These calculated values have been blurred a little, so none is exact

Crystal; System; Functional; Remark; Result
monoclinic HfO2; nearest-neighbour pair of an empty Hf lattice site and a single Ti atom replacing Hf; approximate HSE06; "Ti_Hf–v_Hf(-4) may not be converged; Ti_Hf–v_Hf can rearrange into a lower defect; v_Hf(-4) may not be converged"; binding energy when E_F lies at mid-gap 0.44 eV
c-Si; Au on the Si site paired with interstitial C; approximate HSE06; "Au_Si–C_i(-1) can rearrange into a lower defect; Au_Si–C_i can rearrange into a lower defect"; binding energy (positive if they attract) (Au_Si(-1) + C_i(0) → Au_Si–C_i(-1)) 1.88 eV